formula & space group & case & functional & median lifetime of heat-carrying phonons [ps] \\
\hline
PbBi2Ta2O9 & Cmcm & 300 K & ML-r²SCAN & 1.05 \\
PbAg2O2 & I41/amd & 300 K & ML-r²SCAN & 5.9 \\
BiBS3O12 & C2/c & at 300 K & ML-r²SCAN & 2.94 \\
Cd4TeSe2S & I-42m & 300 K & ML-r²SCAN+rVV10 & 71 \\